Estimated by a model fitted to DFT

diamond cubic Si [Fd-3m], Sb_Si substitutional defect with substitutional Ag on the Si site as its nearest neighbour / estimated HSE06 (remark: shallow levels aren't counted) / transition level for +1/0 relative to the VBM: 0.35 eV
monoclinic HfO2, K_Hf-Cu_i pair / ML-HSE06 (remark: shallow levels aren't counted) / thermodynamic 0/-1 level above the valence band: 1.51 eV
alpha-Al2O3 [R-3c], Li_Al-Cl_i pair / ML-estimated HSE06 (remark: shallow levels aren't counted) / (+2/+1) level measured from the valence band maximum: 0.44 eV
bixbyite In2O3, Ba on In's site next to Mn on In's site / ML-estimated HSE06 / defect-pair binding energy for Ba_In(0) + Mn_In(+2) → Ba_In–Mn_In(+2): 0.54 eV
wurtzite ZnO, Sn on Zn's site next to interstitial Mn / ML-estimated HSE06 / association energy for Sn_Zn(+1) + Mn_i(0) → Sn_Zn–Mn_i(+1): 0.56 eV
4H-SiC, H_i defect immediately neighbouring interstitial Na / ML-estimated HSE06 / binding energy of the complex formed via H_i(-1) + Na_i(+1) → H_i–Na_i(0): 0.9 eV
monoclinic ZrO2, complex of a Cl atom occupying an O site and In in place of one Zr atom / ML-HSE06 (remark: shallow levels aren't counted) / transition level for +2/0 relative to the VBM: 0.75 eV
wurtzite GaN, F_N-V_N pair / ML-HSE06 / binding energy (positive if they attract) (F_N(+2) + v_N(+1) → F_N–v_N(+3)): -0.69 eV
molybdenite (MoS2) [P63/mmc], B in place of one Mo atom next to Se at a S site / ML-HSE06 (remark: shallow levels aren't counted) / ε(-2/-3) − E_V: 1.23 eV
β-Ga2O3 [C2/m], Li interstitial with substitutional B on the Ga site as its nearest neighbour / surrogate HSE06 (remark: shallow levels aren't counted) / location of ε(+2/+1) above the valence band edge: 0.24 eV